Machine-learning estimates, not calculations

formula, functional, remark, work of separation [J/m²]
MoSi2-type TaNi2 (110) on an α-CdP2 (100) substrate, ML-predicted r2SCAN+rVV10, this method failed a lab check: work of separation, 2.01
tetragonal WSi2 (101) on a β-Mo2N (001) substrate, ML-predicted r2SCAN+rVV10, -, 3.23
face-centered cubic Ag (100) on a cubic LaP (100) substrate, ML-predicted r2SCAN+rVV10, this method failed a lab check: work of separation, 1.31
Fd-3m ScNi2(110) on P42/mnm RuO2(110), ML-predicted r2SCAN+rVV10, -, 4.34
rhombohedral NaScO2 (0001) on a monoclinic Nb2O5 (100) substrate, ML-predicted r2SCAN+rVV10, -, 0.65
Au (001)/W5Si3 (101) (W5Si3 structure), ML-predicted r2SCAN+rVV10, "this method has passed no lab check, and failed one on pairs that react", 3.05
perovskite PrScO3 (100) on a tetragonal CdZnTe2 (100) [zincblende (110)] substrate, ML-predicted r2SCAN+rVV10, -, 0.56
cubic TiC (100) on a rhombohedral GeSb2Te4 (0001) substrate, ML-predicted r2SCAN+rVV10, this method failed a lab check: work of separation, 0.45